1. tantalum diselenide/1L-ZrSe₂ junction: ML-r²SCAN+rVV10 with HSE06 band edges (remark: this method failed a lab check) n-type barrier height 0.6 eV
2. vanadium ditelluride/1L-arsenene junction: ML-r²SCAN+rVV10 with HSE06 band edges (remark: this method failed a lab check) n-type barrier height 1.2 eV
3. yttrium(101̄0)/1L-SnSe₂ junction: ML-r²SCAN+rVV10 with HSE06 band edges (remark: this method failed a lab check) n-type barrier height 0.2 eV
4. titanium nitride (100)/1L-WSSe (Se side down) junction: ML-r²SCAN+rVV10 with HSE06 band edges (remark: this method failed a lab check) n-type barrier height 0.3 eV